Machine-learning estimates, not calculations

monoclinic HfO2, W substituting for Hf with an extra Ni atom between lattice sites as its nearest neighbour by surrogate HSE06 -> neutral-state association energy 0.48 eV
θ-Al2O3, Al monovacancy paired with an interstitial K atom at nearest-neighbour distance by ML-estimated HSE06 (remark: shallow levels aren't counted) -> (+1/0) level measured from the valence band maximum 0.45 eV
bulk hexagonal BN, interstitial Be next to interstitial Li by surrogate HSE06 -> fixed-charge binding energy (q = -1) 1.03 eV
GaP (F-43m), F atom at an interstitial site in charge state +1, zinc-blende by ML-r2SCAN -> migration energy 1.53 eV
rutile SnO2, nearest-neighbor pair of Ta substituting for Sn and a Ba atom occupying a Sn site by ML-HSE06 (remark: shallow levels aren't counted) -> +2/+1 level, VBM-referenced 0.12 eV
Hf0.5Zr0.5O2 in hafnia's polar orthorhombic form, with Hf and Zr in alternate (001) planes, substitutional Si on the Zr sublattice beside As substituting for Hf by estimated HSE06 -> pair binding energy at total charge +2 0.47 eV
alpha-quartz SiO2, complex of Y on the Si sublattice and an interstitial Be atom at nearest-neighbour separation by ML-HSE06 (remark: shallow levels aren't counted) -> charge transition level (+1/-1) below the conduction band minimum 1.55 eV
quartz-type GeO2, Mg in place of one Ge atom beside a F atom occupying an O site by ML-predicted HSE06 -> binding energy (positive if they attract) (F_O(+1) + Mg_Ge(-1) → F_O–Mg_Ge(0)) 2.17 eV
CaF2 (Fm-3m), N on F's site next to interstitial vanadium (V, which isn't a vacancy) by estimated HSE06 hybrid DFT (remark: shallow levels aren't counted) -> Ec − ε(0/-1) 2.74 eV
Si (Fd-3m), vacancy-mediated Li_Si (V_Si partner) carrying total charge +1, diamond-cubic by estimated HSE06 -> migration barrier 1.5 eV
wurtzite ZnO, nearest-neighbor pair of Si at an O site and substitutional Al on the Zn sublattice by surrogate HSE06 -> binding energy with pair and constituents neutral -0.08 eV
anatase TiO2 (I41/amd), complex of La on the Ti sublattice and the Al-on-Ti substitution at nearest-neighbour separation by surrogate HSE06 -> binding energy (positive if they attract) (Al_Ti(-1) + La_Ti(+1) → Al_Ti–La_Ti(0)) 0.81 eV
Y2O3 (Ia-3), Na_i in charge state +1, bixbyite by estimated r2SCAN -> migration barrier 1.43 eV
SiC, 0 state of Ru on C moving with a neighbouring V_C, 3C by estimated HSE06 -> migration barrier 5.51 eV
hexagonal La2O3, complex of F in place of one O atom and S on the O site by ML-predicted HSE06 -> complex binding energy for total charge -1 0.43 eV
germanium, Co-on-Ge substitution and Li at an interstitial site on neighbouring sites by ML-estimated HSE06 -> equilibrium binding energy at the conduction band's bottom 0.56 eV
bulk 2H-WSe2, Ti-on-W substitution immediately neighbouring interstitial Cu by ML-estimated HSE06 -> binding energy associated with Ti_W(-2) + Cu_i(+1) → Ti_W–Cu_i(-1) 0.96 eV
Rh (Fm-3m), Pt substituting Rh and migrating via a Rh vacancy, fcc by ML-predicted r2SCAN -> rate-limiting migration barrier 1.9 eV
MgO, S dopant on an O site complexed with the vanadium interstitial by estimated HSE06 (remark: shallow levels aren't counted) -> (-1/0) defect level above the top of the valence band 6.47 eV
zinc-blende SiGe (F-43m), B atom occupying a Ge site next to P in place of one Si atom, an ordered alloy by ML-estimated HSE06 -> binding energy (positive if they attract) (B_Ge(-1) + P_Si(+1) → B_Ge–P_Si(0)) 0.23 eV
beta-Ga2O3, Zr on Ga's site next to interstitial Cl by surrogate HSE06 (remark: shallow levels aren't counted) -> transition level above valence band (+2/+1) 2.29 eV
bcc Nb, Mg_Nb + V_Nb complex by estimated r2SCAN -> rate-limiting migration barrier 0.87 eV
beta-Si3N4, nearest-neighbor pair of a vacancy on the N site and a N vacancy by ML-predicted HSE06 (remark: shallow levels aren't counted) -> 0/-1 ionization level above the VBM 3.31 eV
2H-MoS2 (P63/mmc), In on Mo's site next to La on Mo's site by ML-estimated HSE06 (remark: shallow levels aren't counted) -> ε(0/-1) referenced to the valence band edge 0.18 eV
α-SnO (P4/nmm), Re_Sn-Li_i pair by surrogate HSE06 -> equilibrium binding energy at mid-gap -0.18 eV
wurtzite BeO (P63mc), Be_i-N_i pair by surrogate HSE06 -> neutral-state association energy 4.91 eV
diamond, Sb_i carrying total charge +3 by ML-estimated r2SCAN -> long-range migration barrier 5.08 eV
zinc-blende GaAs, Cu_i-Mn_i pair by ML-estimated HSE06 -> binding energy for E_F pinned at mid-gap 0.2 eV
In0.5Ga0.5As, with In and Ga in alternate (001) planes (the real alloy is mostly random), Ta_In-O_i complex by ML-estimated HSE06 -> binding energy associated with Ta_In(+2) + O_i(0) → Ta_In–O_i(+2) 0.33 eV